ML estimates for known or invented materials (not simulated directly)

crystal & space group & theory & result \\
\hline
YAuS$_{2}$ & P2$_{1}$2$_{1}$2$_{1}$ & ML-r²SCAN & Debye temperature 188 K \\
Sr$_{5}$Ni$_{2}$Zn & I4/mcm & ML-r²SCAN & states at Fermi level with spin-orbit coupling 0.66 per eV per atom \\